## Ca in Mo at 600 K
ML-DFT-r2SCAN results
GB segregation free energy: -1.48 eV

## LaMg2N4Ta [I-42m, tetragonal], U dopant on a La site
ML-DD-RSH-CAM results
remark: further charges may be stable
transition level ε(0/1-) measured from the VBM: 3.53 eV

## ScCu4Al [Cmmm], (131) surface
ML-DFT-r2SCAN results
surface formation energy: 1.67 J/m2

## CdCsI3 [C2/m, monoclinic], (001) surface
ML-r2SCAN+rVV10 results
valence band maximum below the vacuum level: 6.08 eV

## AgAuF4 [I4/mcm, tetragonal], Cl dopant on a F site, in the growth that favours it most
ML-r2SCAN with HSE06 band edges results
remark: further charges may be stable
formation energy with the Fermi level at midgap: 0.87 eV

## Bi4Si3O12 (110)/Ti3AlC2 (0001) junction, fit 2
ML-r2SCAN+rVV10 results
remark: this method failed a lab check
ideal work of separation: 3.91 J/m2

## amorphous Se57Nb24Ga19
ML-DFT-r2SCAN results
remark: a learned potential made the glass
static relative permittivity: 15.6

## Ga7AlSi8O28 [P1]
ML-DFT-HSE06 results
estimated VBM–CBM gap: 5.93 eV